Surrogate-model predictions

According to ML-predicted r2SCAN+rVV10, a film of titanium monosilicide (110) (Pnma) on molybdenum disilicide (101) (I4/mmm) has a work of separation of 3 J/m². At the ML-predicted r2SCAN+rVV10 level, R-3m PdCoO2(0001) on R-3 ZnPtF6(01-12) (remark: this method failed a lab check: work of separation) shows a work of separation of 1.5 J/m². At the ML-predicted r2SCAN+rVV10 level, a film of Ta5Ge3(101) (I4/mcm) on niobium(110) (Im-3m) shows a work of separation of 4 J/m². According to ML-predicted r2SCAN+rVV10, a film of TaMoN(001) (P4/nmm) on CuPN2(101) (I-42d) (remark: this method failed a lab check: work of separation) has a work of separation of 2 J/m². At the ML-predicted r2SCAN+rVV10 level, Ni(111) on Ta2C(01−11) (anti-CdI2 structure) (remark: this method has passed no lab check, and failed one on pairs that react) shows a work of separation of 4.3 J/m². According to ML-predicted r2SCAN+rVV10, I4/mcm Ir3Si(101) on R-3c LaAlO3(10-11) (remark: this method failed a lab check: work of separation) has a work of separation of 1.4 J/m². According to ML-predicted r2SCAN+rVV10, a film of YAg(110) (Pm-3m) on TaIr3(100) (Pm-3m) has a work of separation of 4.2 J/m². According to ML-predicted r2SCAN+rVV10, a film of V3Sn(100) (Pm-3n) on Ta5Ge3(110) (I4/mcm) has a work of separation of 4.1 J/m². At the ML-predicted r2SCAN+rVV10 level, I41md NbAs(103) on Fm-3m LaH2(110) shows a work of separation of 1.6 J/m². According to ML-predicted r2SCAN+rVV10, a film of LuIr2(110) (Fd-3m) on palladium silicide (10-10) (P-62m) has a work of separation of 3.9 J/m². At the ML-predicted r2SCAN+rVV10 level, the interface between zinc(0001) and Ca-terminated orthorhombic perovskite-type calcium stannate (010) (remark: this method failed a lab check: a work of adhesion's change between two substrates) shows a work of separation of 0.9 J/m². According to ML-predicted r2SCAN+rVV10, a film of boron subphosphide (0001) (R-3m) on lithium iodide (100) (Fm-3m) has a work of separation of 0.6 J/m². According to ML-predicted r2SCAN+rVV10, a film of LaZn(100) (Pm-3m) on TiAlN2(110) (P4/mmm) [rock salt (100)] has a work of separation of 1.6 J/m². According to ML-predicted r2SCAN+rVV10, a film of titanium aluminide (101) (P4/mmm) on Pt3Ge(101) (I4/mcm) has a work of separation of 4.4 J/m². At the ML-predicted r2SCAN+rVV10 level, the interface between yttrium(0001) and molybdenum disilicide-type tungsten disilicide (001) (remark: this method has passed no lab check, and failed one on pairs that react) shows a work of separation of 3.9 J/m². At the ML-predicted r2SCAN+rVV10 level, a film of magnesium selenide (100) (Fm-3m) on strontium cyanamide (01-12) (R-3m) shows a work of separation of 0.8 J/m². According to ML-predicted r2SCAN+rVV10, a film of manganese aluminum (001) (P4/mmm) on Ir3Si(001) (I4/mcm) has a work of separation of 5.2 J/m². According to ML-predicted r2SCAN+rVV10, the interface between titanium(0001) and V-terminated 211 MAX-type vanadium aluminum carbide (0001) (remark: this method has passed no lab check, and failed one on pairs that react) has a work of separation of 5 J/m². At the ML-predicted r2SCAN+rVV10 level, Pm-3m LaCd(110) on F-43m GaAs(100) (remark: this method failed a lab check: work of separation) shows a work of separation of 2 J/m². According to ML-predicted r2SCAN+rVV10, P63/mmc AlTi4N3(0001) on Pnma PdSi(101) has a work of separation of 4.1 J/m². At the ML-predicted r2SCAN+rVV10 level, a film of molybdenum mononitride (10-10) (P63mc) on AgLaOS(001) (P4/nmm) (remark: this method failed a lab check: work of separation) shows a work of separation of 1.4 J/m². At the ML-predicted r2SCAN+rVV10 level, a film of bismuth orthosilicate (100) (I-43d) on GeAsSe(001) (Pnna) shows a work of separation of 0.2 J/m². At the ML-predicted r2SCAN+rVV10 level, a film of arsenic(0001) (R-3m) on silver copper sulfide (001) (Cmcm) (remark: this method failed a lab check: work of separation) shows a work of separation of 0.7 J/m². According to ML-predicted r2SCAN+rVV10, I4/mmm MoSi2(101) on Fm-3m CaF2(110) (remark: this method failed a lab check: work of separation) has a work of separation of 0.5 J/m².